# Properties predicted by machine learning for materials that may not exist

We ran ML-r2SCAN on CuNb4C2S4 (#156) and found that its plasma frequency is 3.08 eV. We ran ML-r2SCAN+rVV10 on a cubic K2O (110)/hexagonal CuAlO2 (10-10) junction (remark: this method failed a lab check) and found that its ideal work of separation is 0.99 J/m2. We ran ML-RPBE on the (100) face of Ga2ZnIn5 (#58) and found that its Ead of H using RPBE is 0.50 eV. When Hg0.6875Cd0.3125Te/Al0.0625Ga0.9375Sb on CdTe(001) is calculated with ML-HSE06+SOC (remark: this method failed a lab check), the CBO (second layer relative to the first layer) is 0.38 eV. We ran ML-r2SCAN on Ti2Pt2GaSb (#122) and found that its shear modulus G is 62 GPa. We ran ML-r2SCAN on Be3ZnCdS5 (#25) and found that its bulk elastic modulus is 83 GPa. We ran ML-r2SCAN+U+rVV10 on the (02-21) face of VTlI3 (#148) and found that its E_vac − E_VBM is 5.49 eV. We ran ML-r2SCAN on Y2MnTiO6 (R3) and found that its effective mass of electrons is 10.1 m0.